Neural-network predictions for possibly hypothetical materials

| Crystal | Space group | System | Theory | Remark | Formation energy with the Fermi level at midgap [eV] |
|---|---|---|---|---|---|
| AlV$_{3}$O$_{9}$ | C2/c | hydrogen interstitial, in the growth limit that most favours this defect | ML-r2SCAN with HSE06 band edges | further charges may be stable | -0.21 |
| GeSi2 | R-3m | Ge vacancy, in the growth that favours it most | ML-r2SCAN with HSE06 band edges | further charges may be stable | 3.29 |